Machine-learning estimates, not calculations

Q: What does estimated r2SCAN+rVV10 give for hexagonal ZnS(10-10)/stannite Ag2ZnSnS4(110)?
A: The work of separation per unit area is 0.54 J m⁻².

Task: estimate the estimated r2SCAN+rVV10 result for hexagonal Re(0001)/trigonal MgCl2(0001) (remark: this method failed a lab check: work of separation).
Answer: work of separation per unit area 0.21 J m⁻²

Q: What does estimated r2SCAN+rVV10 give for Fm-3m ZrC(100) on I4/mcm Mo5Si3(100)?
A: The work of separation per unit area is 3.43 J m⁻².

Task: estimate the estimated r2SCAN+rVV10 result for hexagonal MoTe2(0001)/zircon-type GdVO4(110).
Answer: work of separation per unit area 0.3 J m⁻²

Q: What does estimated r2SCAN+rVV10 give for cubic Fe(111)/rhombohedral CrI3(0001) (remark: this method failed a lab check: work of separation)?
A: The work of separation per unit area is 1.09 J m⁻².

Q: What does estimated r2SCAN+rVV10 give for I4/mmm TiH2(101) on Pmmn CrSBr(001) (remark: this method failed a lab check: work of separation)?
A: The work of separation per unit area is 0.25 J m⁻².

Q: What does estimated r2SCAN+rVV10 give for tetragonal ZrSiSe(001)/columbite MgNb2O6(110) (remark: this method failed a lab check: work of separation)?
A: The work of separation per unit area is 0.37 J m⁻².

Q: What does estimated r2SCAN+rVV10 give for P-62m Pd2Si(0001) on I-42d CuGaSe2(101) (remark: this method failed a lab check: work of separation)?
A: The work of separation per unit area is 1.32 J m⁻².